Estimated by a model fitted to DFT

estimated r2SCAN+rVV10 predicts that Pm-3m YbIn(110) on Fm-3m PbSe(110) (remark: this method failed a lab check: work of separation) has an interface separation energy of 1.23 J m⁻².
estimated r2SCAN+rVV10 gives hexagonal BaAgSb(0001) deposited on hexagonal BeO(11-20) an interface separation energy of 0.41 J m⁻².
estimated r2SCAN+rVV10 predicts that cubic BaO(100) deposited on cubic CdTe(110) has an interface separation energy of 0.49 J m⁻².
estimated r2SCAN+rVV10 predicts that monoclinic MgV2O6(10-1) deposited on tetragonal SrAu2O4(110) has an interface separation energy of 1.01 J m⁻².